Estimates from a network trained on simulations (not calculations).

Zr3Te (100)/Ni3Se2 (10-11) interface
functional: ML-r2SCAN+rVV10
contact potential difference: -1.26 eV

BaI2 (100)/Ru (0001) interface
functional: ML-r2SCAN+rVV10
minimum atom–atom distance between film and substrate: 2.73 Å

C12H9Br2NSe2Mo [P-1]
functional: ML-DFT (r2SCAN)
r2SCAN gap without SOC: 1.23 eV

Cu2AuZn5 [Fmmm]
functional: ML-DFT (r2SCAN)
luminous transmittance T_lum for a 10 nm thin film: 22.9 %

CsHgAsF6 [P312]
functional: ML-r2SCAN + SOC
spin splitting Δ_CB: 0.1 meV

C6H6NO6P [P2_1]
functional: ML-r2SCAN+rVV10
bulk modulus −V(∂P/∂V): 15 GPa

C8H16Ag2O8Pt [P-1]
functional: ML-r2SCAN+rVV10 shifted to the HSE06 gap
ν_d: 36.7

Fr2SOF4 [Cc]
functional: ML-DFT (r2SCAN)
bulk modulus −V(∂P/∂V): 21 GPa

MgCo(SO4)F [P-1]
functional: ML-r2SCAN+U
v_m: 3.75 km s⁻¹

LaPS4 [Ibca]
functional: ML-r2SCAN+rVV10
m_h* along c: 2.49 mₑ

Li2Ga2SeS3 [C2]
functional: ML-DFT (r2SCAN)
highest LO phonon frequency at Γ: 437 cm⁻¹

amorphous Al53Si47 oxynitride with 34% N
functional: ML-r2SCAN+rVV10
remark: a learned potential made the glass
mean cationic coordination number ⟨CN⟩: 4.19

YU2C2 [Pbam]
functional: ML-DFT (r2SCAN)
unscreened plasma energy of the conduction electrons: 1.95 eV

Ni2MgAu4Zn3 [P-4m2]
functional: ML-DFT (r2SCAN)
D(E_F): 0.395 per eV per atom

CaV4O4(AsO4)4 [P-1]
functional: ML-r2SCAN+U
second-order elastic constant C11: 169 GPa

Ga2CS [P-4m2]
functional: ML-DFT (r2SCAN)
hydrostatic piezoelectric strain coefficient (magnitude): 0.03 pC/N

silver hexafluoroantimonate (AgSbF6) [P1]
functional: ML-r2SCAN shifted to the HSE06 gap
ν_d: 45.4

AgSc4N3 [P63/mmc]
functional: ML-DFT (r2SCAN)
reflectance at the dip: 19.5 %

In0.125Al0.4375Ga0.4375N/AlAs on GaN(0001)
functional: ML-HSE06 + SOC
predicted energy gap of AlAs: 2.21 eV

CuNiP2O7 [P-1], point defect v_Cu[0], Cu-rich
functional: ML-r2SCAN+U
change in total magnetic moment: 1.01 μ_B

Sc3GaC [C2/m]
functional: ML-DFT (r2SCAN)
real part of the dielectric constant at a wavelength of 633 nm: 5.3

NdMn3Si2Ir3Ru [Pm]
functional: ML-DFT (r2SCAN)
L*: 76.1

Ba3Al3N5 [C2/c]
functional: ML-DFT (r2SCAN)
index of refraction: 2.38

Ca9Ti2Si2S6O11 [P3m1]
functional: ML-r2SCAN+rVV10 and r2SCAN
strongest IR peak position: 734 cm⁻¹

Zr3Sc4SiF28 [P1]
functional: ML-r2SCAN+U
Debye temperature θ_D: 455 K

InCo6PtRh23 [Fm-3m]
functional: ML-DFT (r2SCAN)
cohesive energy E_c: 5.20 eV/atom

Ca7Al28Pt9Au7 [R32]
functional: ML-DFT (r2SCAN)
D(E_F): 0.303 per eV per atom

Co8Te3Se8S [Pmmm]
functional: ML-r2SCAN+rVV10
bulk modulus −V(∂P/∂V): 77 GPa

AgAsTeO6 [P-31c], at 300 K
functional: ML-DFT (r2SCAN)
upper cut-off frequency enclosing 90% of the integrated spectral thermal conductivity κ(ω): 338 cm⁻¹

Co4InO8 [Cm]
functional: ML-r2SCAN+U shifted to the HSE06 gap
birefringence Δn at 589 nm: 0.47

SbCBaS3F6 [P-1]
functional: ML-hybrid DFT (HSE06)
predicted E_gap with SO coupling: 1.93 eV

NiSm2Se4 [Pnma]
functional: ML-r2SCANh, of the electrons alone, at long wavelengths
index of refraction: 2.85